{"formula": "MnPd72Si23", "sg": "P1", "xc": "ML-DFT-PBEsol", "room-temperature resistivity [micro-ohm cm]": 43.9}
{"formula": "Sr3Al2Pt2", "sg": "Immm", "xc": "ML-DFT-r2SCAN", "room-temperature resistivity [micro-ohm cm]": 35.3}
{"formula": "Mn4C3", "sg": "R-3m", "xc": "ML-DFT-r2SCAN", "room-temperature resistivity [micro-ohm cm]": 48}
{"formula": "Ti3AlC", "sg": "Pm-3m", "xc": "ML-DFT-PBEsol", "room-temperature resistivity [micro-ohm cm]": 39.2}